Estimated by a model fitted to DFT

Task: estimate the surrogate r2SCAN+rVV10 result for Bi2S3(100) (Pnma) on top of RbCl(110) (Fm-3m).
Answer: W_sep 0.25 J m⁻²

Q: What does surrogate r2SCAN+rVV10 give for BaNb7O9(001) (P4/mmm) on top of LiPb(11-20) (R-3m)?
A: The W_sep is 1.03 J m⁻².

Task: estimate the surrogate r2SCAN+rVV10 result for the RuAl(110)/wolframite-structured InTaO4(010) interface (remark: this method failed a lab check: a work of adhesion's change between two substrates).
Answer: W_sep 1.96 J m⁻²

Task: estimate the surrogate r2SCAN+rVV10 result for Fm-3m PbSe(100) on R-3m KLaTe2(10-14).
Answer: W_sep 0.46 J m⁻²

Task: estimate the surrogate r2SCAN+rVV10 result for P6/mmm YCu5(11-21) on Pnma SrCaSi(001) (remark: this method failed a lab check: work of separation).
Answer: W_sep 1.74 J m⁻²

Q: What does surrogate r2SCAN+rVV10 give for Bi4Se3(0001) (R-3m) on top of Ti3AlC2(0001) (P6_3/mmc)?
A: The W_sep is 3.07 J m⁻².

Task: estimate the surrogate r2SCAN+rVV10 result for MgCu2(100) (Fd-3m) on top of V2AlC(0001) (P6_3/mmc).
Answer: W_sep 3.67 J m⁻²

Q: What does surrogate r2SCAN+rVV10 give for NiB(111) (Cmcm) on top of Y2BiO2(101) (I4/mmm)?
A: The W_sep is 1.55 J m⁻².